Values estimated by a neural network for possibly hypothetical materials (not first-principles results):

crystal; symmetry; functional; remark; result
ScAl₃C₃(0001)/rhombohedral Ga₂O₃(0001) junction; -; ML-r2SCAN+rVV10; this method failed a lab check; work of separation per unit area 2.78 J/m²
GdLu₄Bi₃O₁₂; P1̄, #2; ML-DFT (r2SCAN); -; mean linear CTE at 300 K 6.2 ×10⁻⁶ K⁻¹